Machine-learning estimates, not calculations

Crystal & Symmetry & System & Functional & Remark & Result \\
\hline
baddeleyite (zirconium oxide) & - & zinc-manganese pair (Zn$_\text{Zr}$–Mn$_\text{i}$) & ML-HSE06 & shallow levels aren't counted & transition level ε(1+/2+) measured from the VBM 1.8 eV \\
hexagonal lanthanum(III) oxide & P$\bar{3}$m1, #164 & chlorine-nickel pair (Cl$_\text{i}$–Ni$_\text{i}$) & surrogate HSE06 & shallow levels aren't counted & transition level ε(3−/2−) measured from the VBM 5.11 eV \\
anatase titanium(IV) oxide & - & diffusion of interstitial manganese, q = 0 & ML-r²SCAN & - & migration barrier 0.99 eV \\
4H-carborundum & - & boron-nickel pair (B$_\text{Si}$–Ni$_\text{i}$) & ML-estimated HSE06 & - & E$_{bind}$ (energy cost of separating the pair) for (B$_\text{Si}$–Ni$_\text{i}$)$^{1+}$ formed from B$_\text{Si}^{0}$ + Ni$_\text{i}^{1+}$ 1.94 eV \\
wurtzite gallium mononitride & P6$_{3}$mc, #186 & chlorine-manganese pair (Cl$_\text{i}$–Mn$_\text{i}$) & surrogate HSE06 & - & E$_{bind}$ (energy cost of separating the pair) for Fermi level at the conduction band minimum 0.65 eV \\
InGaZnO$_{4}$ (indium gallium zinc oxide) & P2/m, #10 & rhenium-tin pair (ReIn–SnGa), ordered alloy structure & surrogate HSE06 & shallow levels aren't counted & transition level ε(1+/2+) measured from the VBM 2.61 eV \\
alpha-quartz SiO2 & P3221 & As on Si's site next to interstitial Be & estimated HSE06 & - & E$_{bind}$ (energy cost of separating the pair) for (As$_\text{Si}$–Be$_\text{i}$)$^{1-}$ formed from As$_\text{Si}^{1-}$ + Be$_\text{i}^{0}$ 1.17 eV \\
zinc-blende GaAs & F-43m & F on As's site next to Sn on Ga's site & ML-HSE06 & shallow levels aren't counted & transition level ε(1−/1+) measured from the VBM 0.95 eV \\
WS2 & P63/mmc & As migration by the interstitial mechanism, bulk 2H, charge -1 & ML-estimated r²SCAN & - & migration barrier 0.99 eV \\
bixbyite indium sesquioxide & - & calcium substitutional on indium neighboring a vanadium interstitial defect & ML-predicted HSE06 & - & E$_{bind}$ (energy cost of separating the pair) for Fermi level at the conduction band minimum 0.96 eV \\
alpha-aluminium oxide & R$\bar{3}$c, #167 & carbon-iodine pair (CO–IO) & ML-estimated HSE06 & - & E$_{bind}$ (energy cost of separating the pair) for (C$_\text{O}$–I$_\text{O}$)$^{1-}$ formed from C$_\text{O}^{2-}$ + I$_\text{O}^{1+}$ 2.05 eV \\
monoclinic hafnium dioxide & - & arsenic-hydrogen pair (As$_\text{Hf}$–H$_\text{i}$) & ML-estimated HSE06 & shallow levels aren't counted & transition level ε(2−/0) measured from the VBM 4.17 eV \\